Surrogate-model predictions for known or invented materials.

Ge(AsO4)F in Pnma was studied in ML-DFT-r2SCAN, where its effective mass (holes) equals 3.5 mₑ.
S₂₁H₁₃N₃O₂ in P1̄, no. 2 was studied in ML-r2SCAN+rVV10, where its effective mass (holes) equals 8.8 mₑ.
Tl₆CdI₄Cl₄ in C2/m, no. 12 was studied in ML-r2SCAN+U+rVV10, where its effective mass (holes) equals 0.85 mₑ.
Within ML-r2SCAN+rVV10, Fr2AuCl5 in I4mm is found to have an effective mass (holes) of 2.39 mₑ.
Within ML-r2SCAN+rVV10, Sn₃Ir₂Se₃ in R3̄, no. 148 is found to have an effective mass (holes) of 0.187 mₑ.
C18H12CuN6S4 in P-1 was studied in ML-r2SCAN+rVV10, where its effective mass (holes) equals 9.5 mₑ.
Within ML-DFT-r2SCAN, ordered In₀.₁₂₅Al₀.₈₇₅As in Cm, no. 8 is found to have an effective mass (holes) of 0.60 mₑ.
RbPoAtRuO₇ in I4₁md, no. 109 was studied in ML-DFT-r2SCAN, where its effective mass (holes) equals 2.30 mₑ.
Within ML-r2SCAN, averaged at 300 K, over all directions, Zn₃BN₃ in P6₃/mmc, no. 194 is found to have a ⟨mh*⟩ of 1.25 mₑ.
CsK₂Sb₂Br₉ in P3̄m1, no. 164 was studied in ML-r2SCAN+rVV10, where its effective mass (holes) equals 0.78 mₑ.
LiZn(NH₂)₃ in R3, no. 146 was studied in ML-r2SCAN+rVV10, where its effective mass (holes) equals 2.81 mₑ.
Within ML-r2SCAN+rVV10, C14H7RbO8 in Cm is found to have an effective mass (holes) of 9.8 mₑ.
Within ML-r2SCAN+rVV10, Sr3CaSe4 in P4/mmm is found to have an effective mass (holes) of 0.79 mₑ.
Zn3MgTe4 in I-42m was studied in ML-r2SCAN+rVV10, where its effective mass (holes) equals 0.62 mₑ.
Within ML-r2SCAN+rVV10, CuC₆N₂H₄SCl in Ima2, no. 46 is found to have an effective mass (holes) of 4.3 mₑ.
LaBeThN₃ in P2₁/m, no. 11 was studied in ML-DFT-r2SCAN, where its effective mass (holes) equals 1.12 mₑ.
Within ML-DFT-r2SCAN, Mg₂PrVS₆ in P1, no. 1 is found to have an effective mass (holes) of 1.57 mₑ.
BaBe₆Mo₂PbO₁₄ in P2₁, no. 4 was studied in ML-DFT-r2SCAN, where its effective mass (holes) equals 7.3 mₑ.
MgGeN2 in P-4m2 was studied in ML-DFT-r2SCAN, where its effective mass (holes) equals 1.21 mₑ.
Within ML-r2SCAN+rVV10, CsRbRaHf₂Sc₂Se₉ in R3c, no. 161 is found to have an effective mass (holes) of 0.66 mₑ.
Ba₂CaCl₆ in P4₂/mnm, no. 136 was studied in ML-r2SCAN+rVV10, where its effective mass (holes) equals 3.19 mₑ.
Within ML-r2SCAN+rVV10, CdPtBr₆ in P3̄1c, no. 163 is found to have an effective mass (holes) of 3.24 mₑ.
Within ML-DFT-r2SCAN, Ga₁₁O₁₅Br in P1, no. 1 is found to have an effective mass (holes) of 7.2 mₑ.
Mn₂Sn₂O₅ in Pc, no. 7 was studied in ML-r2SCAN+U, where its effective mass (holes) equals 2.20 mₑ.
Within ML-r2SCAN+rVV10, C9H10AsVO4 in P-1 is found to have an effective mass (holes) of 11.9 mₑ.
Within ML-r2SCAN+rVV10, NdAsO₃ in P2₁/c, no. 14 is found to have an effective mass (holes) of 2.29 mₑ.
Within ML-DFT-r2SCAN, FeSiO3·H2O in R-3 is found to have an effective mass (holes) of 31.8 mₑ.
Na₃Li₂I₃Br₂ in I4/mmm, no. 139 was studied in ML-r2SCAN+rVV10, where its effective mass (holes) equals 1.89 mₑ.
H₂Ge₂O₃ in R3̄, no. 148 was studied in ML-r2SCAN+rVV10, where its effective mass (holes) equals 3.8 mₑ.
C13H19NO2 in P-1 was studied in ML-r2SCAN+rVV10, where its effective mass (holes) equals 10.3 mₑ.
Within ML-r2SCAN+U, Tl₂MgF₄ in I4/mmm, no. 139 is found to have an effective mass (holes) of 1.65 mₑ.
Within ML-DFT-r2SCAN, K2Sn2O3 in Pnma is found to have an effective mass (holes) of 1.43 mₑ.